The numbers that follow are not calculations or measurements: all are machine-learned estimates of what the specified method would give. Some random noise has been added.

With ML-predicted HSE06, the neutral-pair binding energy (positive when the pair is more stable than its separate neutral parts) for the nearest-neighbour configuration of vanadium occupying one Y site and a single Mn interstitial in Y2O3 is 2.75 eV.
With the ML-predicted HSE06 functional, the defect binding energy (pair and separate parts all uncharged, positive means bound) for a complex of Ru at an interstitial site and one S atom in an interstitial position at nearest-neighbour separation in zinc-blende GaAs works out to 1.21 eV.
[ML-predicted HSE06] The neutral-pair binding energy for a complex of a single Fe interstitial and Au occupying one Zn site at nearest-neighbour separation in wurtzite ZnO is 3.37 eV.
Our ML-predicted HSE06 estimate of the pair binding energy (energy of the isolated neutral defects minus that of the neutral pair) for a single Sn atom replacing In with Ni at an interstitial site as its nearest neighbour in bixbyite In2O3 is about -0.35 eV.
The short answer is that the ML-predicted HSE06 complex binding energy (sum of the two neutral formation energies minus that of the neutral pair) for the 1NN complex of an extra Li atom between lattice sites with a single Ba atom replacing Zn in ZnS is about 0.78 eV.
The ML-predicted HSE06 neutral-pair binding energy (positive when the pair is more stable than its separate neutral parts) for a defect pair in β-Si3N4 with a single S atom replacing N next to the B_i defect is 0.7 eV.
The ML-predicted HSE06 prediction for the complex binding energy (sum of the two neutral formation energies minus that of the neutral pair) of Ga substituting for Mo adjacent to the Sc adatom in monolayer MoS2 is about 4.7 eV.
With exchange and correlation described by ML-predicted HSE06, the binding energy (drop in energy from two distant neutral defects to one neutral pair) for a complex of one In atom in place of a host Hf atom and the Au_i defect at nearest-neighbour separation in polar orthorhombic HfO2 is 1.73 eV.
